# Properties predicted by machine learning (not simulated directly)

an ML model of the study of adsorption in HSE06+D4 (starting from r2SCAN's structures) run on CaSc2S4 (space group Pnma), (011) face finished: energy of adsorption of COOH from the D4-corrected HSE06 hybrid functional = -0.48 eV
ML-DFT-r2SCAN run on BaTa6Nb9Al (space group I4/mmm) finished: predicted E_gap = 0.00 eV
ML-r2SCAN on a learned potential's paths run on Tm4Zr3O12 (space group P-1), v_Tm migration, ion charge: 3, path: the easiest finished: E_mig = 2.92 eV
ML-DFT-r2SCAN run on LiSc4Ge4 (space group Pnma), Li–Ge antisite pair, charge: 0 finished: formation energy of a pair of neighbouring anti-site defects = 1.24 eV
ML-HSE06+SOC run on Ga0.3125In0.6875As/In0.125Ga0.875As0.5Sb0.5 interface, strained to InP (001) (remark: this method failed a lab check) finished: conduction band offset ΔEc (positive if lower in In0.6875Ga0.3125As) = 0.51 eV
ML-DFT-r2SCAN run on Cs2Sc3Fe6Ru3 (space group P-3m1) finished: enthalpy of formation = 0.05 eV per atom
ML-r2SCAN+rVV10 with HSE06 band edges run on Ta (110) deposited on HfSiO4 (101) finished: Schottky barrier height for electrons = 2.74 eV
ML-HSE06+SOC run on AlAs0.5625Sb0.4375/In0.4375Al0.5625As0.9375P0.0625 on GaP(110) (remark: this method failed a lab check) finished: valence band offset ΔEv (positive if lower in In0.4375Al0.5625As0.9375P0.0625) = 0.35 eV
ML-r2SCAN+rVV10 run on Ti (10-11) deposited on Zn2SnO4 (101) [spinel (111)] (remark: this method failed a lab check) finished: work of separation = 3.75 J/m²
ML-r2SCAN+rVV10 with HSE06 band edges run on LiBaAs (space group P-6m2), Cu_Li defect, growth conditions giving the lowest defect formation energy (remark: further charges may be stable) finished: formation energy with the Fermi level at midgap = 0.33 eV
ML-r2SCAN+rVV10 run on Nb2V7Ga2Ru (space group Pm-3m) finished: predicted E_gap = 0.00 eV
ML-r2SCAN with HSE06 band edges run on MoNi3/Ga2AsP (001) Schottky junction (remark: this method failed a lab check) finished: Schottky barrier height for electrons = 1.13 eV